README: all listed values are machine-learned estimates of what the stated method would give and should not be cited as calculations or measurements. Some random noise has been added.

For a vacancy left by a missing O atom with the vanadium interstitial as its nearest neighbour in SnO (P4/nmm), the neutral-pair binding energy expected from surrogate HSE06 is 0.57 eV.
For a system consisting of the nearest-neighbour pair of an interstitial Mn atom and one Ca atom in place of a host Cd atom in zinc-blende CdTe, the surrogate HSE06 pair stabilization energy (energy saved by combining two neutral defects into a neutral complex) is 0.81 eV.
Surrogate HSE06 predicts the pair binding energy for an extra Ta atom between lattice sites with an extra Co atom between lattice sites as its nearest neighbour in bulk 2H-MoS2 (remark: all defects neutral) to be 1.89 eV.
In this work, the binding energy (energy released when two neutral defects form a neutral pair) for Si2N2O with a single Ru interstitial sitting right next to Zr substituting for N at the surrogate HSE06 level is about 6.4 eV.
Result for the 1NN complex of the V_Y defect with a single Ca atom replacing Y in Y2O3, surrogate HSE06 level, binding energy (drop in energy from two distant neutral defects to one neutral pair): about -1.4 eV.
For a system consisting of the S interstitial and Sb occupying one N site side by side in wurtzite AlN (remark: all defects neutral), the surrogate HSE06 defect-defect binding energy is 0.8 eV.
